Estimates for ideal, clean interfaces

ML-predicted r²SCAN+rVV10 predicts that a BaNbO₃(100)/YCuS₂(100) junction (remark: this method failed a lab check: work of separation) has a W_sep of 0.96 J/m2.
ML-predicted r²SCAN+rVV10 gives I41/a BaMoO4(112) on Fm-3m SrO(100) a W_sep of 0.45 J/m2.
ML-predicted r²SCAN+rVV10 predicts that a Sr₃P₂O₈(0001)/rhombohedral Al₂O₃(011̄2) junction has a W_sep of 1.26 J/m2.
ML-predicted r²SCAN+rVV10 predicts that Cmcm ZrSi2(010) on Fd-3m HfMo2(100) has a W_sep of 5.33 J/m2.
ML-predicted r²SCAN+rVV10 gives a NiB(010)/Ti₂O₃(112̄0) junction a W_sep of 1.88 J/m2.
ML-predicted r²SCAN+rVV10 gives a HfH₂(101)/BaMg₂As₂(0001) junction (remark: this method failed a lab check: work of separation) a W_sep of 0.89 J/m2.
ML-predicted r²SCAN+rVV10 predicts that Fm-3m PbTe(100) on Fm-3m AgBr(100) has a W_sep of 0.5 J/m2.
ML-predicted r²SCAN+rVV10 gives a MgF₂(100)/AlP(110) junction a W_sep of 1.04 J/m2.